Learned estimates of DFT results for materials that may not exist

formula & functional & remark & static relative permittivity εr \\
\hline
a-Si–Zr–O–N (27.9 at.% Si, 11.4 at.% Zr, 24.9 at.% O and 35.8 at.% N) & ML-r2SCAN & a learned potential made the glass & 11.8 \\
amorphous Nb95P5 oxide & ML-r2SCAN & a learned potential made the glass & 23.0 \\
a-W–Si–Al–O (16.9 at.% W, 6 at.% Si, 5.7 at.% Al and 71.3 at.% O) & ML-r2SCAN & a learned potential made the glass & 7.06 \\
a-InGeTeSe (atomic ratio In:Ge:Te:Se = 9:47:18:26) & ML-r2SCAN & a learned potential made the glass & 27.2 \\
amorphous Ta75Pb19Zr6 oxide & ML-r2SCAN & a learned potential made the glass & 20.3 \\
a-Si–Y–Al–O (23 at.% Si, 11 at.% Y, 1.4 at.% Al and 64.6 at.% O) & ML-r2SCAN & a learned potential made the glass & 7.9 \\
a-Ga–Zr–Zn–O (20.2 at.% Ga, 10.7 at.% Zr, 8.7 at.% Zn and 60.4 at.% O) & ML-r2SCAN & a learned potential made the glass & 15.0 \\
amorphous Si49Zn34P17 oxide & ML-r2SCAN & a learned potential made the glass & 5.87 \\
a-Te–Y–O (23.6 at.% Te, 11.6 at.% Y and 64.7 at.% O) & ML-r2SCAN & a learned potential made the glass & 16.9 \\
a-Nb–Zn–Ti–O (19.5 at.% Nb, 7.1 at.% Zn, 5.8 at.% Ti and 67.5 at.% O) & ML-r2SCAN & a learned potential made the glass & 23.7 \\
a-Hf–Ge–Ti–O–N (20.1 at.% Hf, 15.2 at.% Ge, 2.7 at.% Ti, 34.1 at.% O and 27.9 at.% N) & ML-r2SCAN & a learned potential made the glass & 18.6 \\
amorphous Si53Ag26Sr21 oxide & ML-r2SCAN & a learned potential made the glass & 8.7 \\
a-Ta–Ti–La–O (16.5 at.% Ta, 8.9 at.% Ti, 6.3 at.% La and 68.4 at.% O) & ML-r2SCAN & a learned potential made the glass & 22.4 \\
a-Sn–Al–In–Hf–O (12 at.% Sn, 12 at.% Al, 6.2 at.% In, 6.2 at.% Hf and 63.6 at.% O) & ML-r2SCAN & a learned potential made the glass & 13.8 \\
a-Si–Al–Ca–B–O (13 at.% Si, 10.2 at.% Al, 9.4 at.% Ca, 6.7 at.% B and 60.7 at.% O) & ML-r2SCAN & a learned potential made the glass & 6.91 \\
amorphous Zr61Ge25Ti14 oxide & ML-r2SCAN & a learned potential made the glass & 18.7 \\
a-La–Zn–Sn–O (34 at.% La, 4.5 at.% Zn, 2 at.% Sn and 59.5 at.% O) & ML-r2SCAN & a learned potential made the glass & 25.3 \\
amorphous Si27S50Te23 & ML-r2SCAN & a learned potential made the glass & 6.83 \\
a-Si–Ba–O–N (35.5 at.% Si, 1.1 at.% Ba, 46.3 at.% O and 17.1 at.% N) & ML-r2SCAN & a learned potential made the glass & 5.36 \\
a-Si–Y–Al–O–N (22.4 at.% Si, 12.7 at.% Y, 2.2 at.% Al, 53.2 at.% O and 9.4 at.% N) & ML-r2SCAN & a learned potential made the glass & 9.7 \\
amorphous Zr71La29 oxynitride with 19% N & ML-r2SCAN & a learned potential made the glass & 26.1 \\
a-Sn–Hf–Al–O (17.1 at.% Sn, 12.3 at.% Hf, 4.8 at.% Al and 65.9 at.% O) & ML-r2SCAN & a learned potential made the glass & 15.2 \\
a-AlOH (atomic ratio Al:O:H = 41:11:48, 2.878 g/cc) & ML-r2SCAN & a learned potential made the glass & 12.4 \\
a-GeAsPSe (atomic ratio Ge:As:P:Se = 12:26:9:53) & ML-r2SCAN & a learned potential made the glass & 10.5 \\